Estimated by a model fitted to DFT

formula	method	remark	work of separation W_sep [J/m^2]
ZrNi3(0001)/KCl(100) interface	ML-estimated r2SCAN+rVV10	this method failed a lab check: work of separation	0.62
R-3m PdCoO2(0001) on R-3m B(11-20)	ML-estimated r2SCAN+rVV10	this method failed a lab check: work of separation	4.71